# Output of a DFT surrogate for real and hypothetical materials (not simulated directly)

Crystal	Space group	Theory	Result
HeAs2O3	Fd-3m	ML-r2SCAN meta-GGA	ion-clamped dielectric constant 3.14
NaNb3O8 (sodium niobium oxide)	C2/c, monoclinic	ML-r2SCAN meta-GGA	clamped-ion permittivity ε_∞ computed with the r2SCAN functional 4.92